amorphous SiO2/HfO2 with an oxide layer of 75% Sr and 25% Zr by ML-DFT (r2SCAN) (remark: a learned potential made the glass; this method failed a lab check; the HfO2 is largely crystalline) => threshold voltage shift -0.95 V
In₀.₈₁₂₅Ga₀.₁₈₇₅As/AlAs₀.₈₁₂₅Sb₀.₁₈₇₅ interface (substrate: GaAs(001)) by ML-HSE06 with spin–orbit coupling (remark: this method failed a lab check) => valence band offset Ev(first layer) − Ev(second layer) 0.4 eV
NiFeON in Pca2₁, No. 29 by ML-DFT (r2SCAN) => average lattice thermal conductivity κL at room temperature without isotope scattering (Boltzmann transport equation, r2SCAN) 18 W/(m·K)
rhombohedral Bi₂Te₂Se(0001) grown on α-CdP₂(010) by ML-r2SCAN+rVV10 (remark: this method failed a lab check) => ideal work of separation 0.3 J/m2
strontium–α-Ga₂O₃(0001) interface by ML-DFT (r2SCAN) => interfacial energy σ -5.0 J/m2
NdDyPb4 in I4/mcm, (101) surface by ML-DFT (r2SCAN) => work function Φ 3.8 eV
bilayer AlSe2 by ML-r2SCAN+rVV10 (remark: this method failed a lab check) => W_sep 0.29 J/m2
ErPt3Al5 in Pnma, (210) surface by ML-DFT (r2SCAN) => work function Φ 4.2 eV
La9Nb2Ir6Rh21Au2 in P4/mmm by ML-DFT (r2SCAN) => estimated band gap 0.0 eV
Ba₄Ca₂Si₃O₁₂ in P2₁/m, No. 11 by ML-hybrid DFT (HSE06) => estimated band gap 6.3 eV
AgGaGeS4 in I-4 by ML-r2SCAN+rVV10 => average electron effective mass 0.4 m_0
Rh(111) on Ta2C(01−12) (anti-CdI2 structure) by ML-r2SCAN+rVV10 (remark: this method failed a lab check) => ideal work of separation 4.8 J/m2
CaY₃CO₃ in Pm3̄m, No. 221, Vac_O⁰, O-rich by ML-DFT (r2SCAN) => formation enthalpy 7.2 eV
Y₆As₂Te₃S in C2/m, No. 12 by ML-r2SCAN+rVV10 => Drude plasma energy ħΩ_p 3.1 eV
amorphous Mo67La27Zr6 oxide by ML-r2SCAN+rVV10 (remark: a learned potential made the glass) => energy of formation -2.8 eV/atom
intermetallic Li₃Mg₅PbBi₃ in R3m, No. 160 by ML-DFT (r2SCAN) => G 23 GPa
TeSb₃ in R3̄m, No. 166, paired Sb-on-Te and Te-on-Sb antisites, charge: 0 by ML-DFT (r2SCAN) => E_f (close antisite pair) 0.1 eV
thallium yttrium bismuth selenide TlYBi₂Se₆ in Ibca, No. 73 by ML-r2SCAN+rVV10 => ΔEf -0.8 eV/atom
ordered Mg₀.₁₂₅Zn₀.₈₇₅O in Cm, No. 8, Vac_Zn⁰, Zn-rich by ML-DFT (r2SCAN) => formation enthalpy 6.2 eV
manganese thorium oxide MnThO₄ in C2/m, No. 12, (110) facet by ML-RPBE => adsorption energy of CO calculated with the RPBE functional -0.4 eV
Sb₀.₆₃Te₀.₀₇Se₀.₁₅S₀.₁₅ glass by ML-r2SCAN+rVV10 (remark: a learned potential made the glass) => modulus of elasticity 26 GPa
Bi8SnSi7O28 in Cm, (001) surface, from the bulk band edges by ML-DFT (r2SCAN) => E_vac − E_VBM 5.0 eV
ordered FeBr₀.₅Cl₁.₅ in Cm, No. 8 by ML-r2SCAN+rVV10 => mh* 10 m_0
MgIn₂B₂O₈ in P1̄, No. 2, (100) facet by ML-r2SCAN+rVV10 => E_vac − E_VBM 6.9 eV